{"formula": "KTaO3/PbSnO3 on YInO3(001)", "xc": "an ML model of a dielectric-dependent hybrid + SOC", "remark": "this method failed a lab check", "conduction band offset ΔE_c (positive if lower in KTaO₃) [eV]": -0.04}
{"formula": "junction between YScO₃ and CaSnO₃, pseudomorphic on SrTiO₃(001)", "xc": "an ML model of a dielectric-dependent hybrid + SOC", "remark": "this method failed a lab check", "conduction band offset ΔE_c (positive if lower in YScO₃) [eV]": -2.53}
{"formula": "junction between AgNbO₃ and K₀.₅Na₀.₅Ta₀.₂₅Nb₀.₇₅O₃, pseudomorphic on SrTiO₃(001)", "xc": "an ML model of a dielectric-dependent hybrid + SOC", "remark": "this method failed a lab check", "conduction band offset ΔE_c (positive if lower in AgNbO₃) [eV]": 0.17}
{"formula": "junction between Ag₀.₅K₀.₅NbO₃ and Pb₀.₅Ca₀.₅Hf₀.₇₅Ge₀.₂₅O₃, pseudomorphic on BiInO₃(001)", "xc": "an ML model of a dielectric-dependent hybrid + SOC", "remark": "this method failed a lab check", "conduction band offset ΔE_c (positive if lower in K₀.₅Ag₀.₅NbO₃) [eV]": 2.18}
{"formula": "Ba0.5Pb0.5HfO3/Sr0.5Pb0.5Hf0.75Ti0.25O3 on BaHf0.75Sn0.25O3(001)", "xc": "an ML model of a dielectric-dependent hybrid + SOC", "remark": "this method failed a lab check", "conduction band offset ΔE_c (positive if lower in Ba₀.₅Pb₀.₅HfO₃) [eV]": -0.55}
{"formula": "BiLuO3/Ba0.5Pb0.5ZrO3 on PrScO3(001)", "xc": "an ML model of a dielectric-dependent hybrid + SOC", "remark": "this method failed a lab check", "conduction band offset ΔE_c (positive if lower in BiLuO₃) [eV]": 0.07}
{"formula": "β-Al1.5Ga0.5O3/β-Al0.75In0.25GaO3 on β-AlGaO3(−201)", "xc": "an ML model of a dielectric-dependent hybrid + SOC", "remark": "this method failed a lab check", "conduction band offset ΔE_c (positive if lower in β-Al₁.₅Ga₀.₅O₃) [eV]": -0.78}
{"formula": "junction between NaTaO₃ and AgSbO₃, pseudomorphic on PrScO₃(001)", "xc": "an ML model of a dielectric-dependent hybrid + SOC", "remark": "this method failed a lab check", "conduction band offset ΔE_c (positive if lower in NaTaO₃) [eV]": -2.23}
{"formula": "La0.5Y0.5ScO3/KNbO3 on CaZrO3(001)", "xc": "an ML model of a dielectric-dependent hybrid + SOC", "remark": "this method failed a lab check", "conduction band offset ΔE_c (positive if lower in La₀.₅Y₀.₅ScO₃) [eV]": -3.29}
{"formula": "junction between K₀.₅Ag₀.₅Ta₀.₇₅Nb₀.₂₅O₃ and SrHf₀.₇₅Zr₀.₂₅O₃, pseudomorphic on SrTiO₃(001)", "xc": "an ML model of a dielectric-dependent hybrid + SOC", "remark": "this method failed a lab check", "conduction band offset ΔE_c (positive if lower in K₀.₅Ag₀.₅Ta₀.₇₅Nb₀.₂₅O₃) [eV]": 2.38}
{"formula": "junction between CaGe₀.₅Ti₀.₅O₃ and KNbO₃, pseudomorphic on K₀.₅Ag₀.₅TaO₃(001)", "xc": "an ML model of a dielectric-dependent hybrid + SOC", "remark": "this method failed a lab check", "conduction band offset ΔE_c (positive if lower in CaTi₀.₅Ge₀.₅O₃) [eV]": -1.59}
{"formula": "junction between β-Al₀.₇₅In₀.₅Ga₀.₇₅O₃ and β-Ga₁.₂₅Al₀.₇₅O₃, pseudomorphic on β-AlGaO₃(001)", "xc": "an ML model of a dielectric-dependent hybrid + SOC", "remark": "this method failed a lab check", "conduction band offset ΔE_c (positive if lower in β-Al₀.₇₅In₀.₅Ga₀.₇₅O₃) [eV]": 0.75}
{"formula": "junction between LaInS₃ and Na₀.₅K₀.₅SbO₃, pseudomorphic on SrTiO₃(001)", "xc": "an ML model of a dielectric-dependent hybrid + SOC", "remark": "this method failed a lab check", "conduction band offset ΔE_c (positive if lower in LaInS₃) [eV]": -2.49}
{"formula": "junction between β-Ga₀.₇₅Al₁.₂₅O₃ and β-Al₁.₂₅In₀.₂₅Ga₀.₅O₃, pseudomorphic on β-AlGaO₃(001)", "xc": "an ML model of a dielectric-dependent hybrid + SOC", "remark": "this method failed a lab check", "conduction band offset ΔE_c (positive if lower in β-Al₁.₂₅Ga₀.₇₅O₃) [eV]": -0.55}
{"formula": "junction between Sr₀.₅Pb₀.₅Zr₀.₇₅Ti₀.₂₅O₃ and LaScO₃, pseudomorphic on BiScO₃(001)", "xc": "an ML model of a dielectric-dependent hybrid + SOC", "remark": "this method failed a lab check", "conduction band offset ΔE_c (positive if lower in Sr₀.₅Pb₀.₅Zr₀.₇₅Ti₀.₂₅O₃) [eV]": 1.80}
{"formula": "Sr0.5Pb0.5TiO3/BiScO3 on LaAl0.5Ga0.5O3(001)", "xc": "an ML model of a dielectric-dependent hybrid + SOC", "remark": "this method failed a lab check", "conduction band offset ΔE_c (positive if lower in Sr₀.₅Pb₀.₅TiO₃) [eV]": 0.96}
{"formula": "junction between PbTi₀.₅Hf₀.₅O₃ and YIn₀.₇₅Sc₀.₂₅O₃, pseudomorphic on La₀.₅Y₀.₅ScO₃(001)", "xc": "an ML model of a dielectric-dependent hybrid + SOC", "remark": "this method failed a lab check", "conduction band offset ΔE_c (positive if lower in PbHf₀.₅Ti₀.₅O₃) [eV]": 1.42}
{"formula": "junction between LaScO₃ and Sr₀.₅Pb₀.₅Zr₀.₂₅Sn₀.₇₅O₃, pseudomorphic on Ba₀.₅Pb₀.₅TiO₃(001)", "xc": "an ML model of a dielectric-dependent hybrid + SOC", "remark": "this method failed a lab check", "conduction band offset ΔE_c (positive if lower in LaScO₃) [eV]": -1.48}
{"formula": "junction between Na₀.₅K₀.₅NbO₃ and NaTaO₃, pseudomorphic on SrTiO₃(001)", "xc": "an ML model of a dielectric-dependent hybrid + SOC", "remark": "this method failed a lab check", "conduction band offset ΔE_c (positive if lower in K₀.₅Na₀.₅NbO₃) [eV]": 1.00}
{"formula": "β-AlGaO3/β-Al0.75Ga1.25O3 on β-Al0.25Ga1.75O3(−201)", "xc": "an ML model of a dielectric-dependent hybrid + SOC", "remark": "this method failed a lab check", "conduction band offset ΔE_c (positive if lower in β-AlGaO₃) [eV]": -0.26}
{"formula": "junction between β-Ga₁.₇₅Al₀.₂₅O₃ and β-Ga₂O₃, pseudomorphic on β-Ga₂O₃(2̄01)", "xc": "an ML model of a dielectric-dependent hybrid + SOC", "remark": "this method failed a lab check", "conduction band offset ΔE_c (positive if lower in β-Al₀.₂₅Ga₁.₇₅O₃) [eV]": -0.17}
{"formula": "junction between BaSnO₃ and SrTi₀.₅Sn₀.₅O₃, pseudomorphic on Ba₀.₅Pb₀.₅Hf₀.₇₅Sn₀.₂₅O₃(001)", "xc": "an ML model of a dielectric-dependent hybrid + SOC", "remark": "this method failed a lab check", "conduction band offset ΔE_c (positive if lower in BaSnO₃) [eV]": 1.98}
{"formula": "junction between BaTiO₃ and Sr₀.₅Ba₀.₅HfO₃, pseudomorphic on AgNbO₃(001)", "xc": "an ML model of a dielectric-dependent hybrid + SOC", "remark": "this method failed a lab check", "conduction band offset ΔE_c (positive if lower in BaTiO₃) [eV]": 2.01}
{"formula": "junction between Sr₀.₅Pb₀.₅Sn₀.₇₅Ti₀.₂₅O₃ and NaTaO₃, pseudomorphic on NaTaO₃(001)", "xc": "an ML model of a dielectric-dependent hybrid + SOC", "remark": "this method failed a lab check", "conduction band offset ΔE_c (positive if lower in Sr₀.₅Pb₀.₅Sn₀.₇₅Ti₀.₂₅O₃) [eV]": -0.60}